Estimated by a model fitted to DFT

crystal  symmetry  system  theory  result
Si2N2O  Cmc21  Ti on Si's site next to interstitial C  ML-estimated HSE06 hybrid DFT  binding energy (positive if they attract) (Ti_Si(0) + C_i(+1) → Ti_Si–C_i(+1)) 0.49 eV
indium gallium zinc oxide InGaZnO4  #10  zirconium–hydrogen defect pair (Zr_Zn–H_i), an ordered alloy  estimated HSE06 hybrid DFT  binding energy (positive if they attract) (Zr_Zn(+2) + H_i(+1) + 2 e⁻ → Zr_Zn–H_i(+1)) -0.34 eV
Ge  -  boron–fluorine defect pair (B_Ge–F_i)  estimated HSE06 hybrid DFT  binding energy (positive if they attract) (between neutral defects) 0.96 eV
rutile SnO2  -  carbon–yttrium defect pair (C_O–Y_Sn)  ML-predicted HSE06 hybrid DFT  binding energy (positive if they attract) (C_O(+6) + Y_Sn(-1) → C_O–Y_Sn(+5)) 3.59 eV
gallium arsenide GaAs  -  silver–oxygen defect pair (Ag_Ga–O_As)  ML-HSE06 hybrid DFT  binding energy (positive if they attract) (Ag_Ga(-1) + O_As(+1) → Ag_Ga–O_As(0)) 1.22 eV
α-quartz SiO2  P3221  F on O's site next to Y on Si's site  surrogate HSE06 hybrid DFT  binding energy (positive if they attract) (Fermi level at mid-gap) 2.81 eV
bixbyite In2O3  Ia-3  Mg on In's site next to Ni on In's site  ML-HSE06 hybrid DFT  binding energy (positive if they attract) (between neutral defects) 0.72 eV
4H-SiC  -  fluorine–strontium defect pair (F_C–Sr_C)  ML-HSE06 hybrid DFT  binding energy (positive if they attract) (F_C(+1) + Sr_C(0) → F_C–Sr_C(+1)) 2.83 eV
monoclinic HfO2  #14  nitrogen–scandium defect pair (N_O–Sc_Hf)  surrogate HSE06 hybrid DFT  binding energy (positive if they attract) (N_O(+2) + Sc_Hf(-1) → N_O–Sc_Hf(+1)) 0.81 eV
beta-Si3N4  P63/m  Al on Si's site next to Ca on Si's site  ML-estimated HSE06 hybrid DFT  binding energy (positive if they attract) (Al_Si(-1) + Ca_Si(0) → Al_Si–Ca_Si(-1)) 0.37 eV
rhombohedral LaAlO3  #167  sodium–nickel defect pair (Na_La–Ni_i)  ML-estimated HSE06 hybrid DFT  binding energy (positive if they attract) (between neutral defects) 6.4 eV
monoclinic ZrO2  P21/c  B on Zr's site next to interstitial Cl  ML-predicted HSE06 hybrid DFT  binding energy (positive if they attract) (Fermi level at the conduction band's bottom) 0.93 eV